Machine-learning estimates, not calculations

Task: estimate the ML-predicted r²SCAN+rVV10 result for a film of cubic SrHg (100) on tetragonal Hf5Te4 (100).
Answer: work of separation 0.98 J m-2

Q: What does ML-predicted r²SCAN+rVV10 give for Fm-3m LuN(100) on Cmc21 Ca3Ti2O7(100)?
A: The work of separation is 0.97 J m-2.

Task: estimate the ML-predicted r²SCAN+rVV10 result for a film of cubic Laves phase NdMg2 (111) on cubic InAs (110) (remark: this method failed a lab check: work of separation).
Answer: work of separation 1.86 J m-2

Task: estimate the ML-predicted r²SCAN+rVV10 result for a film of hexagonal MoN (10-10) on antiperovskite Ti3AlC (100).
Answer: work of separation 4.42 J m-2

Q: What does ML-predicted r²SCAN+rVV10 give for a film of orthorhombic CaZrO3 (010) on tetragonal AlInAs2 (112) [zincblende (110)]?
A: The work of separation is 0.81 J m-2.

Task: estimate the ML-predicted r²SCAN+rVV10 result for a film of cubic PdCu3 (100) on cubic Ca3SnO (110) (remark: this method failed a lab check: work of separation).
Answer: work of separation 1.69 J m-2

Task: estimate the ML-predicted r²SCAN+rVV10 result for Cu3Au(111) on ZnGa2O4(001) (spinel structure) (remark: this method failed a lab check: a work of adhesion's change between two substrates).
Answer: work of separation 1.16 J m-2

Q: What does ML-predicted r²SCAN+rVV10 give for a film of cubic Cu3Au (100) on cubic ScPd3 (100)?
A: The work of separation is 3.31 J m-2.

Task: estimate the ML-predicted r²SCAN+rVV10 result for a film of tetragonal V3B2 (100) on cubic RuAl (100).
Answer: work of separation 7.77 J m-2

Task: estimate the ML-predicted r²SCAN+rVV10 result for Pmmn RuB2(001) on Pmn21 Cu2ZnSiS4(010) (remark: this method failed a lab check: work of separation).
Answer: work of separation 1.75 J m-2

Q: What does ML-predicted r²SCAN+rVV10 give for a film of cubic YbHg (111) on orthorhombic Zr3AlN (010)?
A: The work of separation is 2.61 J m-2.

Q: What does ML-predicted r²SCAN+rVV10 give for a film of tetragonal Sn (100) on tetragonal Pt2Si (112)?
A: The work of separation is 1.86 J m-2.